Surrogate-model predictions

compound; theory; remark; interfacial work of separation [J m⁻²]
TaP(101)/SiTe₂(0001) junction; surrogate r2SCAN+rVV10; -; 1.3
Cs(100)/NaHoS₂(10-14) junction; surrogate r2SCAN+rVV10; this method failed a lab check: work of separation; 0.6
BaAg₂(112)/WSe₂(0001) junction; surrogate r2SCAN+rVV10; this method failed a lab check: work of separation; 0.7
PrMg₂(111)/SrHg(110) junction; surrogate r2SCAN+rVV10; -; 1.4